Properties predicted by machine learning for materials that may not exist (not simulated directly).

With ML-r2SCAN with HSE06 band edges, we obtain for the diplatinum silicide/4H-SiC(0001̄) contact (remark: this method failed a lab check) an n-type barrier height of 1.18 eV.
Calculations on the Ta₂Ni/zinc oxide (0001) contact with ML-r2SCAN with HSE06 band edges (remark: this method failed a lab check) yield an n-type barrier height of -0.76 eV.
With ML-r2SCAN with HSE06 band edges, we obtain for the Nb₃Ir/N-terminated diamond(111) contact (remark: this method failed a lab check) an n-type barrier height of 1.28 eV.
With ML-r2SCAN with HSE06 band edges, we obtain for the NbRh₃/β-Ga₂O₃(100) contact (remark: this method failed a lab check) an n-type barrier height of 0.61 eV.
Calculations on the Ni₃Sb/gallium nitride (0001̄) contact with ML-r2SCAN with HSE06 band edges (remark: this method failed a lab check) yield an n-type barrier height of 1.60 eV.
Calculations on the CoIn₂/zinc oxide (101̄0) contact with ML-r2SCAN with HSE06 band edges (remark: this method failed a lab check) yield an n-type barrier height of 0.02 eV.
Calculations on TaC on AlGaN2(000-1) with ML-r2SCAN with HSE06 band edges (remark: this method failed a lab check) yield an n-type barrier height of 1.77 eV.
With ML-r2SCAN with HSE06 band edges, we obtain for the NbAu₂/zinc oxide (0001) contact (remark: this method failed a lab check) an n-type barrier height of -0.77 eV.